ML-r2SCAN predicts that BeSiP2 [I-42d] has a maximum thickness-shear electromechanical coupling coefficient k² of 0.3 %.

ML-r2SCAN+rVV10 and r2SCAN predicts that the cesium rubidium lithium arsenide CsRbLi₄As₂ [Pmm2] has a maximum thickness-shear electromechanical coupling coefficient k² of 1.4 %.